orthorhombic intermetallic PrAgAl (#38) by ML-r2SCAN meta-GGA -> shear modulus G 33.4 GPa